Machine-learning estimates, not calculations

Formula  Functional  Remark  Work of separation [J/m^2]
P63/mmc La(0001) on R-3m NaRhO2(0001)  ML-estimated r2SCAN+rVV10  this method failed a lab check: work of separation  1.53
K₂Te(110) (Fm3̄m) covered by KNdTe₂(101̄4) (R3̄m)  ML-estimated r2SCAN+rVV10  -  0.36
NbAs(101) (I4₁md) covered by Ti₂GaN(0001) (P6₃/mmc)  ML-estimated r2SCAN+rVV10  -  3.91
Si-terminated V₃Si(111) (A15 type)/Pd(001) interface  ML-estimated r2SCAN+rVV10  this method has passed no lab check, and failed one on pairs that react  4.63
CuZn(110) on ZrN(110) (rock salt structure)  ML-estimated r2SCAN+rVV10  this method has passed no lab check, and failed one on pairs that react  2.59
Si₃Ge(112) (P4̄m2) [diamond structure (110)] covered by SrSnO₃(010) (Pnma)  ML-estimated r2SCAN+rVV10  -  1.99
LaTe(100) (Fm3̄m) covered by Nb(100) (Im3̄m)  ML-estimated r2SCAN+rVV10  -  2.06
NiSi(011) (Pnma) covered by Er(0001) (P6₃/mmc)  ML-estimated r2SCAN+rVV10  -  3.85
TiW(100) (Fd3̄m) [bcc (100)] covered by Cu₂SnTe₃(010) (Imm2)  ML-estimated r2SCAN+rVV10  -  2.65
TaB(111) (CrB type)/Zr(0001) interface  ML-estimated r2SCAN+rVV10  this method has passed no lab check, and failed one on pairs that react  4.72
V₂O₅(001) (shcherbinaite type)/Ag(001) interface  ML-estimated r2SCAN+rVV10  this method failed a lab check: a work of adhesion's change between two substrates  0.85
YB₆(111) (Pm3̄m) covered by NbO(100) (Pm3̄m)  ML-estimated r2SCAN+rVV10  -  2.86
Y₂Ge₂O₇(001) (P4₃2₁2) covered by LuN(100) (Fm3̄m)  ML-estimated r2SCAN+rVV10  -  1.51
VNi₃(001) (I4/mmm) covered by YPt₂(110) (Fd3̄m)  ML-estimated r2SCAN+rVV10  -  4.07
B-terminated W₂B(001) (CuAl2 type)/Al(111) interface  ML-estimated r2SCAN+rVV10  this method has passed no lab check, and failed one on pairs that react  2.97
Sc₂C(011̄1) (P3̄m1) covered by Hf(101̄1) (P6₃/mmc)  ML-estimated r2SCAN+rVV10  -  2.79
WN(101̄2) (P6̄m2) covered by Co(0001) (P6₃/mmc)  ML-estimated r2SCAN+rVV10  -  4.33
NdCd(100) (Pm3̄m) covered by Zr₃Te(110) (I4̄)  ML-estimated r2SCAN+rVV10  -  2.8
RbSmO₂(101̄4) (R3̄m) covered by LuNiSb(110) (F4̄3m)  ML-estimated r2SCAN+rVV10  -  1.04
CaCd₂P₂(0001) (P3̄m1) covered by NbGa₃(112) (I4/mmm)  ML-estimated r2SCAN+rVV10  this method failed a lab check: work of separation  1.25
ZrIr₃(100) (Pm3̄m) covered by YMg(110) (Pm3̄m)  ML-estimated r2SCAN+rVV10  -  4.5
Lu(101̄1) (P6₃/mmc) covered by Ru(101̄1) (P6₃/mmc)  ML-estimated r2SCAN+rVV10  -  4.48
Pm-3m NdCd(100) on F-43m NiMnSb(100)  ML-estimated r2SCAN+rVV10  -  2.94
YOF(0001) (rhombohedral oxyfluoride type)/K(110) interface  ML-estimated r2SCAN+rVV10  this method failed a lab check: a work of adhesion's change between two substrates  0.42
Au(110) (Fm3̄m) covered by LuRh₂(110) (Fd3̄m)  ML-estimated r2SCAN+rVV10  -  3.62
Pm-3m BaMoO3(100) on Fd-3m YRh2(100)  ML-estimated r2SCAN+rVV10  -  2.44
InP(100) (F4̄3m) covered by ScAl₃(110) (Pm3̄m)  ML-estimated r2SCAN+rVV10  this method failed a lab check: work of separation  2.38
R-3c Zr3O(11-23) on Fm-3m ErSb(100)  ML-estimated r2SCAN+rVV10  -  2.39
Fm-3m Pb(110) on Pm-3m Sr3BiN(100)  ML-estimated r2SCAN+rVV10  this method failed a lab check: work of separation  0.95
AgScSe₂(0001) (P3̄m1) covered by Bi₂O₂Te(101) (I4/mmm)  ML-estimated r2SCAN+rVV10  -  1.11
Ag₂F(011̄1) (P3̄m1) covered by Ti₄O₅(101) (I4/m)  ML-estimated r2SCAN+rVV10  -  3.48
ZrS₃(001) (P2₁/m) covered by Fe₄N(100) (Pm3̄m)  ML-estimated r2SCAN+rVV10  this method failed a lab check: work of separation  3.02